Crystal, Symmetry, Case, Functional, Remark, Formation energy with Fermi level in mid gap [eV]
B3 BeTe, -, "H at an interstitial site, at the chemical potential limit most favorable to the defect", ML-r²SCAN with HSE06 band edges, further charges may be stable, 2.01
BaLa2In2O7, P42/mnm, "Mg on La's site, in the growth that favours it most", ML-r²SCAN with HSE06 band edges, further charges may be stable, 0.94